Estimates, from a fitted model

# ML-estimated forbidden gap [eV]; ML-estimated incompressibility [GPa]; ML-estimated melting temperature T_m [K]; ML-estimated mean atomic volume [Å³]
InP0.966Si0.034 is 1.4, 70, 1241, 25.2
Lu(GaS2)3 is 2.9, 51, 1396, 21.7
Gd1.25Sb3.75GeBa4S12 is 1.9, 39.4, 1245, 27.0
K6Ta3.85Nb0.15S22 is 2.1, 18.1, 954, 25.4
Sr2Zn5Si2O11 is 4.5, 105, 1716, 12.45
Mo0.7Se2W0.3 is 1.5, 46.9, 1493, 20.2
C(CrO4)2 [P213, cubic] is 2.3, 19.0, 518, 14.48
Zn0.75Cd0.25I2 is 3.8, 14.8, 695, 38.0
PdCl is 1.5, 35.2, 723, 20.4
EuAs4HS12 is 1.9, 18.7, 691, 23.8
Sr2PrGaMoO7 is 1.1, 140, 1878, 13.20
Li2GeSeO6 is 4.9, 82, 1091, 10.36
Al0.3In1.7ZnSe4 is 2.0, 40.3, 1332, 26.3
La8As2O15 is 3.9, 112, 1998, 16.10
S0.91Te0.09 is 2.3, 11.2, 437, 25.9
Rb1.8K0.2HgO2 is 3.0, 28.1, 928, 24.2